Rough figures, taken from calculations and perturbed at random.

The transition level below conduction band (-1/-2) for a vacancy of B next to interstitial H in BN (F-43m), according to approximate HSE, is about 3.25 eV.
This section concerns vacancy-mediated S diffusion on the O sublattice in rutile SnO2 (P4_2/mnm, no. 136, charge state +2), whose top of the highest hop in which the guest moves in approximate r²SCAN is 2.36 eV.
Note that the approximate HSE binding energy (positive if they attract) (C_O(-1) + C_O(0) → C_O–C_O(-1)) for the C–C complex (CO–CO) in HfO2 (Pca2_1, no. 29) (remark: a level of C_O–C_O may be missing) is about 4.09 eV.
[approximate HSE] The binding energy (positive if they attract) (between neutral defects) for a Sb-vacancy complex (VGe–SbGe) in Ge is 1.6 eV.
The approximate r²SCAN prediction for the transition level above valence band (+2/+1) of As on B's site next to Si on B's site in cubic BAs (F-43m) is 0.33 eV.
Within the approximate HSE approximation, the binding energy (positive if they attract) (La_Hf(-1) + Li_i(-1) → La_Hf–Li_i(-2)) for La on Hf's site next to interstitial Li in monoclinic HfO2 (P21/c) (remark: some electrons of La_Hf–Li_i(-2) may be the host's own; some electrons of Li_i(-1) may be the host's own) takes the value -0.42 eV.
